cubic perovskite BaThO3, single Ba ↔ Th site swap, charge: 0 | ML-r²SCAN | swap energy ΔE_swap for two nearby atoms: 2.9 eV
tetragonal Bi2OTe2 (space group P4/nmm), single O ↔ Te site swap, charge: 0 | ML-r²SCAN+rVV10 | swap energy ΔE_swap for two nearby atoms: 2.6 eV